Estimated by a model fitted to DFT

estimated HSE06 hybrid DFT run on B1 magnesium oxide, F–K complex (F_O–K_i) finished: binding energy (positive if they attract) (between neutral defects) = 0.3 eV
ML-estimated HSE06 hybrid DFT run on β-gallium oxide, Cu–Sn complex (Cu_Ga–Sn_Ga) finished: binding energy (positive if they attract) (Fermi level at mid-gap) = 0.49 eV
ML-predicted HSE06 hybrid DFT run on 4H-SiC [P63mc], Ge on Si's site next to K on Si's site finished: binding energy (positive if they attract) (Fermi level at the valence band's top) = -0.02 eV
ML-predicted HSE06 hybrid DFT run on 2H-MoS2 [P63/mmc], Ge on Mo's site next to Si on S's site finished: binding energy (positive if they attract) (between neutral defects) = 0.87 eV